Machine-learning estimates, not calculations

{"compound": "cubic Ca(100)/hexagonal ZnS(0001)A [4H polytype] stack", "method": "ML-r2SCAN+rVV10", "remark": "this method failed a lab check: work of separation", "work of separation [J/m²]": 1.83}
{"compound": "cubic LaSn3(110)/fcc Cu(111) stack", "method": "ML-r2SCAN+rVV10", "work of separation [J/m²]": 1.95}
{"compound": "hexagonal TaB2(0001)/hexagonal Sc5Si3(0001) stack", "method": "ML-r2SCAN+rVV10", "work of separation [J/m²]": 4.23}
{"compound": "Ir(111)–WC-terminated W2C(110) (ζ-Fe2N structure) interface", "method": "ML-r2SCAN+rVV10", "remark": "this method has passed no lab check, and failed one on pairs that react", "work of separation [J/m²]": 4.61}
{"compound": "Pm-3m CsPbCl3(110) on Fm-3m Rb2S(110)", "method": "ML-r2SCAN+rVV10", "work of separation [J/m²]": 0.74}
{"compound": "L12 ThRh3(111)/cubic ScSb(100) stack", "method": "ML-r2SCAN+rVV10", "work of separation [J/m²]": 2.35}
{"compound": "P63/mmc Zn(0001) on Pm-3m YPt3(111)", "method": "ML-r2SCAN+rVV10", "work of separation [J/m²]": 2.47}
{"compound": "tetragonal Y2BiO2(001)/C15 PrMg2(100) stack", "method": "ML-r2SCAN+rVV10", "work of separation [J/m²]": 2.15}
{"compound": "cubic LaZn(110)/cubic Fe(110) stack", "method": "ML-r2SCAN+rVV10", "work of separation [J/m²]": 3.05}
{"compound": "cubic Ar(100)/trigonal Tm2O2S(01-11) stack", "method": "ML-r2SCAN+rVV10", "work of separation [J/m²]": 0.15}
{"compound": "Cu(001)–LiF(001) (rock salt structure) interface", "method": "ML-r2SCAN+rVV10", "remark": "this method failed a lab check: a work of adhesion's change between two substrates", "work of separation [J/m²]": 0.37}
{"compound": "marcasite-type NiSb2(010)/orthorhombic K2S3(100) stack", "method": "ML-r2SCAN+rVV10", "remark": "this method failed a lab check: work of separation", "work of separation [J/m²]": 0.51}